# Estimates from a network trained on simulations for possibly hypothetical materials (not first-principles results)

[ML-DFT-r2SCAN] CaLuCo2Er2(113) (P-4m2, no. 115): E_surf = 1.00 J/m2
[ML-DFT-PBEsol] NbScNi4(20-21) (P6_3mc, no. 186): E_surf = 2.39 J/m2
[ML-r2SCAN+U+rVV10] Na3Co(NO2)6(3-2-12) (R-3, no. 148): E_surf = 0.33 J/m2
[ML-DFT-r2SCAN] YBiS3 (Pnma), (111) surface: E_surf = 0.47 J/m2
[ML-DFT-r2SCAN] ordered Ba2Si0.5Ge0.5(201) (Cm, no. 8): E_surf = 0.41 J/m2
[ML-DFT-r2SCAN] Ti4SiP(112) (P4/mcc, no. 124): E_surf = 2.35 J/m2
[ML-DFT-r2SCAN] NaBa4Al2B8O18F3 (P42nm), (100) surface: E_surf = 0.99 J/m2
[ML-r2SCAN+rVV10] CuGe2Ca3(110) (Cc, no. 9): E_surf = 0.86 J/m2
[ML-DFT-r2SCAN] Gd2Ru3Sn (Pmm2), (201) surface: E_surf = 1.36 J/m2
[ML-DFT-r2SCAN] Ba3Sr4O7(011) (Immm, no. 71): E_surf = 0.62 J/m2
[ML-r2SCAN+rVV10] Ti2Ni3As5P(01-11) (P-3m1, no. 164): E_surf = 1.06 J/m2
[ML-r2SCAN+rVV10] HfZr2Cu (I41md), (110) surface: E_surf = 2.10 J/m2
[ML-DFT-r2SCAN] Ho2Ti2C3(001) (C2/m, no. 12): E_surf = 1.64 J/m2
[ML-DFT-r2SCAN] Er2Pt7InAs3(116) (I-4m2, no. 119): E_surf = 1.15 J/m2
[ML-DFT-r2SCAN] AlTa3Os4 (I4/mmm), (116) surface: E_surf = 2.77 J/m2
[ML-DFT-r2SCAN] Na2Mo2S3 (P-1), (001) surface: E_surf = 0.40 J/m2
[ML-r2SCAN+rVV10] ordered Ba0.5Ca0.5AuN(101) (P2_1/m, no. 11): E_surf = 0.85 J/m2
[ML-DFT-r2SCAN] Cu11Au7Si2(11-2) (C2/m, no. 12): E_surf = 1.17 J/m2
[ML-DFT-r2SCAN] PuMoO4(130) (Cmmm, no. 65): E_surf = 1.13 J/m2
[ML-DFT-r2SCAN] gallium arsenide(100) (Pa-3, no. 205): E_surf = 0.57 J/m2
[ML-DFT-r2SCAN] Cu16Fe7VSi8Se32 (I-42m), (102) surface: E_surf = 0.45 J/m2
[ML-r2SCAN+rVV10] K2ZrTe3Pd2(100) (Pca2_1, no. 29): E_surf = 0.41 J/m2
[ML-r2SCAN+rVV10] BeRe2O8 (P-3m1), (0001) surface: E_surf = 0.17 J/m2
[ML-r2SCAN+rVV10] TlAgZrTe3(101) (Pc, no. 7): E_surf = 0.36 J/m2
[ML-DFT-r2SCAN] HfZnFe3HPt(11-23) (R-3m, no. 166): E_surf = 1.84 J/m2
[ML-DFT-r2SCAN] Ta2V2FeSi(010) (Cmcm, no. 63): E_surf = 2.98 J/m2
[ML-DFT-r2SCAN] SrBa2As2 (P4/nmm), (100) surface: E_surf = 0.48 J/m2
[ML-r2SCAN+rVV10] PbBiBS4(010) (P2_1, no. 4): E_surf = 0.35 J/m2
[ML-DFT-r2SCAN] RuCd2Sb(110) (P4_2/mnm, no. 136): E_surf = 0.94 J/m2
[ML-DFT-r2SCAN] Hf3Ge(001) (P-4n2, no. 118): E_surf = 2.00 J/m2
[ML-r2SCAN+rVV10] YAl (Cmcm), (001) surface: E_surf = 1.38 J/m2
[ML-DFT-r2SCAN] FeAs (P-3m1), (01-12) surface: E_surf = 0.88 J/m2